Surrogate-model predictions

ML-estimated HSE06 predicts that the Br-on-O substitution with the Sc-on-Hf substitution as its nearest neighbour in monoclinic HfO2 (remark: shallow levels aren't counted) has a position of the 0/-1 level above the VBM of 5.42 eV.

ML-estimated HSE06 gives O replacing a Zr atom paired with Sb on the Hf site in HfZrO4 (Pc) (an ordered alloy) (remark: shallow levels aren't counted) a thermodynamic -5/-6 level above the valence band of 5.48 eV.

ML-HSE06 predicts that a nickel interstitial beside arsenic at a silicon site in 3C-SiC (remark: shallow levels aren't counted) has a transition level above valence band (+2/+1) of 0.33 eV.

ML-HSE06 gives the first-neighbour pair formed by substitutional Ge on the Y site and Ta on the Y sublattice in bixbyite Y2O3 (remark: shallow levels aren't counted) a +1/0 ionization level above the VBM of 4.44 eV.

ML-predicted HSE06 gives a nearest-neighbor pair of lanthanum in place of one aluminum atom and indium replacing an aluminum atom in wurtzite AlN (remark: shallow levels aren't counted) a position of the +1/0 level above the VBM of 0.55 eV.

ML-HSE06 predicts that I on N's site next to O on N's site in β-Si3N4 (remark: shallow levels aren't counted) has a thermodynamic -1/-3 level above the valence band of 5.16 eV.

ML-estimated HSE06 predicts that interstitial Co next to interstitial Ga in wurtzite GaN (P63mc) (remark: shallow levels aren't counted) has a position of the +2/+1 level above the VBM of 2.85 eV.

ML-estimated HSE06 gives a vacancy on the O site next to a V_Zr vacancy in monoclinic ZrO2 (remark: shallow levels aren't counted) a position of the +1/0 level above the VBM of 1.59 eV.

ML-estimated HSE06 predicts that a complex of an extra Ni atom between lattice sites and the Co interstitial at nearest-neighbour separation in θ-Al2O3 (remark: shallow levels aren't counted) has a +1/0 charge-state transition energy above the VBM of 5.44 eV.

surrogate HSE06 predicts that C on Sn's site next to Sb on Sn's site in rutile SnO2 (P42/mnm) (remark: shallow levels aren't counted) has a location of ε(+2/+1) above the valence band edge of 0.29 eV.

ML-HSE06 predicts that the Ga_O substitutional defect adjacent to the Sr_Zn substitutional defect in wurtzite ZnO (remark: shallow levels aren't counted) has a thermodynamic +4/+3 level above the valence band of 0.14 eV.